{"formula": "BaRh2(P2O7)2", "sg": "P-1", "xc": "ML-r2SCAN meta-GGA", "modulus of rigidity [GPa]": 49}
{"formula": "H₉Ir₂K₃", "sg": "P6₃/mmc, hexagonal", "xc": "ML-DFT (PBEsol)", "modulus of rigidity [GPa]": 10}
{"formula": "Hf3BN", "sg": "R-3", "xc": "ML-r2SCAN meta-GGA", "modulus of rigidity [GPa]": 106}
{"formula": "Y9ZnGa20Mo2", "sg": "P-4m2", "xc": "ML-r2SCAN meta-GGA", "modulus of rigidity [GPa]": 56}
{"formula": "Au₂P₂Y", "sg": "Fmm2, orthorhombic", "xc": "ML-r2SCAN meta-GGA", "modulus of rigidity [GPa]": 31}
{"formula": "La₃Sc", "sg": "Pnma, orthorhombic", "xc": "ML-r2SCAN meta-GGA", "modulus of rigidity [GPa]": 15}
{"formula": "CoGaTh", "sg": "P4/nmm, tetragonal", "xc": "ML-r2SCAN meta-GGA", "modulus of rigidity [GPa]": 34}
{"formula": "Ga₆NbTi", "sg": "P4/mmm, tetragonal", "xc": "ML-r2SCAN meta-GGA", "modulus of rigidity [GPa]": 93}
{"formula": "Tl2As3S6O", "sg": "Cc", "xc": "ML-r2SCAN meta-GGA", "modulus of rigidity [GPa]": 6}
{"formula": "AgMg₅Zn₄", "sg": "P4/mmm, tetragonal", "xc": "ML-r2SCAN meta-GGA", "modulus of rigidity [GPa]": 26}
{"formula": "Ca3C16Cl2", "sg": "R-3m", "xc": "ML-r2SCAN+rVV10", "modulus of rigidity [GPa]": 78}
{"formula": "BiPtZr", "sg": "I4̄m2, tetragonal", "xc": "ML-r2SCAN+rVV10", "modulus of rigidity [GPa]": 30}
{"formula": "GaLaY", "sg": "Pnma, orthorhombic", "xc": "ML-r2SCAN meta-GGA", "modulus of rigidity [GPa]": 23}
{"formula": "Fe₇Si", "sg": "P2₁/m, monoclinic", "xc": "ML-r2SCAN meta-GGA", "modulus of rigidity [GPa]": 74}
{"formula": "IrNiRu", "sg": "Cmcm, orthorhombic", "xc": "ML-r2SCAN meta-GGA", "modulus of rigidity [GPa]": 152}
{"formula": "Zr2ScTi4Cr2Si18", "sg": "P1", "xc": "ML-r2SCAN meta-GGA", "modulus of rigidity [GPa]": 115}
{"formula": "AgCu₂Mg₃Pt₁₈", "sg": "P222₁, orthorhombic", "xc": "ML-r2SCAN meta-GGA", "modulus of rigidity [GPa]": 77}
{"formula": "NbOsSb", "sg": "F-43m", "xc": "ML-r2SCAN meta-GGA", "modulus of rigidity [GPa]": 82}
{"formula": "Cs", "sg": "Cmcm, orthorhombic", "xc": "ML-r2SCAN meta-GGA", "modulus of rigidity [GPa]": 3.6}
{"formula": "Al₂Hf₂NbO₁₂Ta", "sg": "Cm, monoclinic", "xc": "ML-r2SCAN meta-GGA", "modulus of rigidity [GPa]": 100}
{"formula": "CaPd6Pb", "sg": "P4/mmm", "xc": "ML-r2SCAN meta-GGA", "modulus of rigidity [GPa]": 37}
{"formula": "CaF₆Mn₂", "sg": "Imm2, orthorhombic", "xc": "ML-r2SCAN+U+rVV10", "modulus of rigidity [GPa]": 27}
{"formula": "Ir₂NiSi₂Y", "sg": "Imma, orthorhombic", "xc": "ML-r2SCAN meta-GGA", "modulus of rigidity [GPa]": 109}
{"formula": "Ba₂GaO₂Pt", "sg": "P4/nmm, tetragonal", "xc": "ML-r2SCAN meta-GGA", "modulus of rigidity [GPa]": 36}